A fitted model's guesses for materials that may not exist

Compound, Space group, Theory, Reflectivity for light of wavelength 633 nm [%]
LaPd2In3, P6/mmm, ML-r2SCAN meta-GGA, 55.6